{"formula": "Ge2SeS", "sg": "Pmc2_1, No. 26", "xc": "ML-r²SCAN+rVV10", "remark": "without LO-TO splitting", "highest optical phonon frequency at Γ [cm⁻¹]": 307}
{"formula": "VZn2YO6", "sg": "P222_1, No. 17", "xc": "ML-r2SCAN", "remark": "without LO-TO splitting", "highest optical phonon frequency at Γ [cm⁻¹]": 842}
{"formula": "RhCoSbSe4", "sg": "Cm, No. 8", "xc": "ML-r2SCAN", "remark": "without LO-TO splitting", "highest optical phonon frequency at Γ [cm⁻¹]": 255}
{"formula": "SnCaAs2", "sg": "I-42d, No. 122", "xc": "ML-HSEsol", "remark": "without LO-TO splitting", "highest optical phonon frequency at Γ [cm⁻¹]": 252}